SrY$_{2}$Si$_{3}$O$_{10}$ (P$\bar{1}$) by ML-r2SCAN -> static relative permittivity 9.6
LiY$_{2}$Al$_{2}$VSe$_{8}$ (P31m) by ML-r2SCAN and PBEsol+U -> static relative permittivity 12.8
SrPt$_{3}$O$_{6}$ (Cmmm) by ML-HSE06 -> static relative permittivity 12.7
LaNb$_{2}$O$_{5}$ (Pbam) by ML-r2SCAN+U and HSE06 -> static relative permittivity 20.2
Mg$_{6}$ZrS$_{8}$ (Fm$\bar{3}$m) by ML-r2SCAN -> static relative permittivity 15.6
BaMnNb$_{2}$O$_{7}$ (Cm) by ML-r2SCAN -> static relative permittivity 53.8
Ag$_{2}$BeSiTeS$_{3}$ (Cm) by ML-r2SCAN -> static relative permittivity 9.4
CaLaTiSiO$_{6}$ (Pmc2$_{1}$) by ML-r2SCAN+U and HSE06 -> static relative permittivity 16.3
BeCN$_{2}$ (P$\bar{1}$) by ML-r2SCANh -> static relative permittivity 6.8
Y2CuO4 (I4/mmm) by ML-r2SCAN and HSE06 -> static relative permittivity 17.5
Hf$_{3}$Zr$_{2}$Si$_{4}$Sn$_{5}$Ge$_{6}$O$_{35}$ (C2) by ML-r2SCAN -> static relative permittivity 22.7
Al$_{2}$TeS$_{2}$ (I4$_{1}$md) by ML-r2SCAN and r2SCAN+rVV10 -> static relative permittivity 7.4
zinc diphosphide (ZnP$_{2}$) (P4$_{3}$2$_{1}$2) by ML-r2SCAN -> static relative permittivity 10.0
As$_{2}$Se$_{2}$S (C2/m) by ML-r2SCAN and r2SCAN+rVV10 -> static relative permittivity 68
Mg$_{2}$CdCl$_{6}$ (P$\bar{3}$1m) by ML-r2SCAN+U, with HSE06's ε∞ -> static relative permittivity 6.13
monoclinic SrHfSi2O7 (P21/c) by ML-r2SCAN -> static relative permittivity 9.5